Formula  Theory  Remark  Result
Cu₂MgSiS₄ (010) (Pmn2₁)/ScNbO₄ (010) (P2/c)  ML-r2SCAN+rVV10 with HSE06 band edges  -  valence band discontinuity ΔEv (positive if higher in Cu₂MgSiS₄) 2.6 eV
Ca₂ZnN₂ (001) (I4/mmm)/GaGeTe (0001) (R3̄m)  ML-r2SCAN+rVV10 with HSE06 band edges  -  valence band discontinuity ΔEv (positive if higher in Ca₂ZnN₂) 0.4 eV
SrSe (100) (Fm3̄m)/Sm₂O₂Te (102) (I4/mmm)  ML-r2SCAN+rVV10 with HSE06 band edges  4f levels left out  valence band discontinuity ΔEv (positive if higher in SrSe) -1.0 eV
WSe₂ (0001) (P6₃/mmc)/InVO₄ (011) (Cmcm)  ML-r2SCAN+rVV10 with HSE06 band edges  -  valence band discontinuity ΔEv (positive if higher in WSe₂) 3.5 eV
RbCl (100) (Fm3̄m)/BaMgF₄ (010) (Cmc2₁)  ML-r2SCAN+rVV10 with HSE06 band edges  -  valence band discontinuity ΔEv (positive if higher in RbCl) 2.6 eV
AgGaTe₂ (101) (I4̄2d)/PbSe (100) (Fm3̄m)  ML-r2SCAN+rVV10 with HSE06 band edges  -  valence band discontinuity ΔEv (positive if higher in AgGaTe₂) -0.2 eV
NaInSe₂ (011̄2) (R3̄m)/BaWO₄ (001) (I4₁/a)  ML-r2SCAN+rVV10 with HSE06 band edges  -  valence band discontinuity ΔEv (positive if higher in NaInSe₂) 2.0 eV
CdS (112̄0) (P6₃mc)/RbF (100) (Fm3̄m)  ML-r2SCAN+rVV10 with HSE06 band edges  -  valence band discontinuity ΔEv (positive if higher in CdS) 2.9 eV
ZnS (110) (F4̄3m)/ZrSe₂ (0001) (P3̄m1), coincidence cell 2  ML-r2SCAN+rVV10 with HSE06 band edges  -  valence band discontinuity ΔEv (positive if higher in ZnS) -0.7 eV
NaF (100) (Fm3̄m)/Cu₃NbS₄ (100) (P4̄3m)  ML-r2SCAN+rVV10 with HSE06 band edges  -  valence band discontinuity ΔEv (positive if higher in NaF) -3.5 eV
La₂O₃ (0001) (P3̄m1)/SiC (110) (F4̄3m)  ML-r2SCAN+rVV10 with HSE06 band edges  -  valence band discontinuity ΔEv (positive if higher in La₂O₃) -1.8 eV
I41/amd HfSiO4(110) on F-43m AlP(110)  ML-r2SCAN+rVV10 with HSE06 band edges  -  valence band discontinuity ΔEv (positive if higher in HfSiO₄) -3.6 eV
P212121 BaSiO3(001) on P63/mmc MoTe2(0001)  ML-r2SCAN+rVV10 with HSE06 band edges  -  valence band discontinuity ΔEv (positive if higher in BaSiO₃) -1.6 eV
Ca₄Sb₂O (001) (I4/mmm)/BN (110) (F4̄3m), coincidence cell 2  ML-r2SCAN+rVV10 with HSE06 band edges  -  valence band discontinuity ΔEv (positive if higher in Ca₄Sb₂O) 3.6 eV
Ca₃BN₃ (110) (P4/mmm)/CdS (101̄0) (P6₃mc)  ML-r2SCAN+rVV10 with HSE06 band edges  -  valence band discontinuity ΔEv (positive if higher in Ca₃BN₃) 1.8 eV
Pmn21 Ag3PS4(010) on I4/mcm Ba3SiO5(112)  ML-r2SCAN+rVV10 with HSE06 band edges  -  valence band discontinuity ΔEv (positive if higher in Ag₃PS₄) -1.1 eV
GeTe (112̄0) (R3m)/CsAgO (110) (I4/m)  ML-r2SCAN+rVV10 with HSE06 band edges  -  valence band discontinuity ΔEv (positive if higher in GeTe) 0.5 eV
BaCu₂O₂ (001) (I4₁/amd)/La₂Zr₂O₇ (110) (Fd3̄m)  ML-r2SCAN+rVV10 with HSE06 band edges  -  valence band discontinuity ΔEv (positive if higher in BaCu₂O₂) 2.2 eV
CdTe (111)A (F4̄3m)/PrN (100) (Fm3̄m)  ML-r2SCAN+rVV10 with HSE06 band edges  4f levels left out  valence band discontinuity ΔEv (positive if higher in CdTe) -0.1 eV
P-3m1 SnS2(0001) on Amm2 BaTiO3(100)  ML-r2SCAN+rVV10 with HSE06 band edges  -  valence band discontinuity ΔEv (positive if higher in SnS₂) -0.4 eV
F-43m InSb(110) on I41/amd YPO4(100)  ML-r2SCAN+rVV10 with HSE06 band edges  -  valence band discontinuity ΔEv (positive if higher in InSb) 4.3 eV
Sr₂GeSe₄ (100) (Ama2)/SiO₂ (011̄1) (P3₂21)  ML-r2SCAN+rVV10 with HSE06 band edges  -  valence band discontinuity ΔEv (positive if higher in Sr₂GeSe₄) 3.2 eV
CdCl₂ (0001) (R3̄m)/Ga₂O₃ (100) (C2/m)  ML-r2SCAN+rVV10 with HSE06 band edges  -  valence band discontinuity ΔEv (positive if higher in CdCl₂) -0.7 eV
CuAlO₂ (011̄2) (R3̄m)/NaMgAs (001) (P4/nmm)  ML-r2SCAN+rVV10 with HSE06 band edges  -  valence band discontinuity ΔEv (positive if higher in CuAlO₂) -1.9 eV
LaYO₃ (001) (Pnma)/LaOF (001) (P4/nmm)  ML-r2SCAN+rVV10 with HSE06 band edges  -  valence band discontinuity ΔEv (positive if higher in LaYO₃) 0.3 eV
P21 HfZrO4(102) [ferroelectric hafnia (210)] on Fm-3m SrO(100), fit 2  ML-r2SCAN+rVV10 with HSE06 band edges  -  valence band discontinuity ΔEv (positive if higher in HfZrO₄) -0.6 eV
Te (101̄0) (P3₁21)/Tm₂O₃ (110) (Ia3̄)  ML-r2SCAN+rVV10 with HSE06 band edges  4f levels left out  valence band discontinuity ΔEv (positive if higher in Te) 2.4 eV
C2/c MgGeO3(010) on Cmcm AgCuS(100)  ML-r2SCAN+rVV10 with HSE06 band edges  -  valence band discontinuity ΔEv (positive if higher in MgGeO₃) -3.1 eV
CuGaO₂ (011̄2) (R3̄m)/Sr₃As₄ (110) (Fdd2)  ML-r2SCAN+rVV10 with HSE06 band edges  -  valence band discontinuity ΔEv (positive if higher in CuGaO₂) -1.2 eV
Sr₃GaN₃ (101̄1) (P6₃/m)/CuInS₂ (101) (I4̄2d), coincidence cell 2  ML-r2SCAN+rVV10 with HSE06 band edges  -  valence band discontinuity ΔEv (positive if higher in Sr₃GaN₃) -0.1 eV
MgMoO₄ (010) (C2/m)/MgGeN₂ (100) (Pna2₁)  ML-r2SCAN+rVV10 with HSE06 band edges  -  valence band discontinuity ΔEv (positive if higher in MgMoO₄) -1.8 eV
Na₄OI₂ (001) (I4/mmm)/HfO₂ (100) (Pca2₁)  ML-r2SCAN+rVV10 with HSE06 band edges  -  valence band discontinuity ΔEv (positive if higher in Na₄OI₂) 2.8 eV